Mo2W4AgNa3Se8 (P-1), neutral Se vacancy defect, Se-rich / ML-r2SCANh / defect formation energy: 3.20 eV
Sc2FeSi2 (C2/m), neutral Sc vacancy, Sc-rich / ML-r2SCAN / defect formation energy: 3.44 eV
Sr12SiAs3N4 (Im-3), neutral N vacancy, N-rich / ML-r2SCAN / defect formation energy: 0.54 eV
GaMnNa2F7 (C2/c), neutral F vacancy defect, F-rich / ML-r2SCAN / defect formation energy: 5.27 eV
LaCaN2 (C2/m), neutral N vacancy defect, N-rich / ML-r2SCAN / defect formation energy: 1.08 eV
NiPd2Te6 (C2/m), neutral Pd vacancy, Pd-rich / ML-r2SCAN / defect formation energy: 1.79 eV
Sc3AgCu2 (P4/mmm), neutral Sc vacancy, Sc-rich / ML-r2SCAN / defect formation energy: 2.02 eV
K3Sr5Ge4Ta4O24 (P4/mmm), neutral O vacancy defect, O-rich / ML-r2SCAN / defect formation energy: 4.13 eV
TaSi2 (Fddd), neutral Ta vacancy defect, Ta-rich / ML-r2SCAN / defect formation energy: 3.65 eV
ZnBe2Po3 (Fdd2), neutral Po vacancy, Po-rich / ML-r2SCAN / defect formation energy: 2.79 eV
NiW7 (Im-3m), neutral Ni vacancy defect, Ni-rich / ML-r2SCAN / defect formation energy: 2.47 eV
Hf2YCsO6 (P-31m), neutral Cs vacancy defect, Cs-rich / ML-r2SCAN / defect formation energy: 5.39 eV
Sr2Zr4CuN7 (C2/m), neutral N vacancy, N-rich / ML-r2SCAN / defect formation energy: 1.90 eV
HfBa2S4 (I4/mmm), neutral S vacancy defect, S-rich / ML-r2SCAN+rVV10 / defect formation energy: 2.87 eV
SnAuCu3 (P213), neutral Cu vacancy defect, Cu-rich / ML-r2SCAN / defect formation energy: 0.00 eV
CsNO2 (Cm), neutral O vacancy defect, O-rich / ML-r2SCAN / defect formation energy: 2.15 eV